Sn2Ba3 (space group P43212), substitutional In on the Sn site / ML-DD-RSH-CAM (remark: further charges may be stable) / charge-state transition level (0/-) referenced to the VBM: 0.33 eV
elpasolite ErNaCs2Cl6, substitutional Zr on the Er site / ML-HSE06 (remark: further charges may be stable; 4f levels left out) / charge-state transition level (0/-) referenced to the VBM: 5.71 eV
AlGaCdSiAs4 (space group P-421m), substitutional Sn on the As site / ML-r2SCAN with HSE06 band edges (remark: further charges may be stable) / charge-state transition level (0/-) referenced to the VBM: 0.61 eV
ZnRb2SiTe4 (space group I-4), Rb-site vacancy / ML-DD-RSH-CAM (remark: further charges may be stable) / charge-state transition level (0/-) referenced to the VBM: 0.27 eV
MoMg3N4 (space group Pmn21), N-site vacancy / ML-HSE06 (remark: further charges may be stable) / charge-state transition level (0/-) referenced to the VBM: 3.69 eV
LAMOX (space group P-1), substitutional Ta on the Mo site / ML-r2SCAN with HSE06 band edges (remark: further charges may be stable) / charge-state transition level (0/-) referenced to the VBM: 1.10 eV
columbite-type calcium metaniobate, O interstitial / ML-r2SCAN with HSE06 band edges (remark: further charges may be stable) / charge-state transition level (0/-) referenced to the VBM: 2.82 eV
Ag2La2O2TeS (space group P4mm), Ag antisite on the S site / ML-HSE06 (remark: further charges may be stable) / charge-state transition level (0/-) referenced to the VBM: 1.30 eV
In3Sc2YSe6 (space group C2/m), H at an interstitial site / ML-HSE06 (remark: further charges may be stable) / charge-state transition level (0/-) referenced to the VBM: 0.00 eV
gallium(III) selenide (space group Cc), substitutional Ni on the Ga site / ML-r2SCAN+rVV10 with HSE06 band edges (remark: further charges may be stable) / charge-state transition level (0/-) referenced to the VBM: 0.63 eV
RhSbSe (space group P213), substitutional As on the Se site / ML-r2SCAN with HSE06 band edges (remark: further charges may be stable) / charge-state transition level (0/-) referenced to the VBM: 0.00 eV
In2CdCu2S5 (space group Cm), substitutional N on the S site / ML-r2SCAN with HSE06 band edges (remark: further charges may be stable) / charge-state transition level (0/-) referenced to the VBM: 0.09 eV